Estimates, from a fitted model

compound | ML-estimated band gap [eV]
Lu0.83Tb0.17VO4 = 3.66
MnIrO3 = 0.80
Cs3Nb2AsS11 = 2.01
CuAlSi2Se6 = 2.55
K2Nb2O13Rb2Sm4 = 4.30
Au4As2Br3 = 1.58
Ca3.3Tm0.7Bi3 = 0.29
tetragonal RbTbO2 (I41/amd) = 5.05
Cs0.9Ag0.1EuSbS3 = 1.51
Nd2MnBeO5 = 3.10
HV0.01P0.99O3 = 3.55
KVIrO5 = 0.79
Zr0.79Ti0.21SnSe3 = 0.86
Al5CuS6 = 2.41
Fe0.07Cu0.93Pr2O4 = 1.65
Ca1.85Sr0.15RuO4 = 0.97
Pt0.95Pd0.05Se2 = 0.91
Sr1.75Ba0.25Ge = 0.82
MgCu2NiS4 = 1.03
Ba3B10Br1.5Cl0.5O17 = 6.09
Sr0.75Eu0.25S = 2.37
Gd3MgAlS7 = 2.99
LiCdSb = 0.62
LiCaP = 2.27
CeYV2O8 = 2.28
CsAg5(PS4)2 = 2.61
CuNa4O18P6 = 3.55
Rb2Ge2S5 = 3.03
monoclinic Rb2SiS4 (C2/m) = 3.16
CsAlS2 = 4.70
Cs0.99Na0.01YTe3O8 = 3.46
AlBiSSeO = 1.15